Surrogate-model predictions

formula; space group; case; functional; remark; result
C; Fd-3m; Al on C's site next to Se on C's site; ML-HSE06 hybrid DFT; shallow levels aren't counted; transition level below conduction band (+1/0) 1.31 eV
β-Si3N4; P63/m; As on Si's site next to As on Si's site; ML-predicted HSE06 hybrid DFT; shallow levels aren't counted; transition level below conduction band (0/-2) 1.75 eV
4H-SiC; P63mc; interstitial N next to interstitial Na; ML-estimated HSE06 hybrid DFT; shallow levels aren't counted; transition level below conduction band (+1/0) 1.86 eV
monoclinic hafnium oxide; -; N interstitial neighboring a missing Hf atom; ML-predicted HSE06 hybrid DFT; shallow levels aren't counted; transition level below conduction band (-1/-2) 3.57 eV